Estimates, from a fitted model

Correction: the ML-estimated band gap of Cs3In2Br9 is 3.34 electronvolts.
For the model, BaMgSi0.6C1.4O6 gets an ML-estimated forbidden gap of 6.3 eV.
The ML-estimated band gap shown by Ir6Ga32O21 is 1.60 electron-volts.
Actually the ML-estimated band gap of Ru0.57Ir0.43Se2 is 0.72 eV.
The ML-estimated band gap E_g of As0.2P0.8 has a value of 0.52 electronvolts.
"RbSbTe2S6","ML-estimated band gap energy","2.10 electronvolts"
We take the ML-estimated band gap of LiH5Se2O7 to be 5.2 eV.
Key facts about MgSb2Se6
• ML-estimated band gap: 0.65 eV